- Ti2Ga deposited on Si (110): ML-r2SCAN meta-GGA interface energy 0.24 J m⁻²
- VPt3 on InGaAs2(001): ML-r2SCAN meta-GGA interface energy 0.62 J m⁻²
- Zr5Pb3 deposited on InAlAs2 (001): ML-r2SCAN meta-GGA interface energy -0.35 J m⁻²
- TiH2 on InAlP2(001): ML-r2SCAN meta-GGA interface energy 0.57 J m⁻²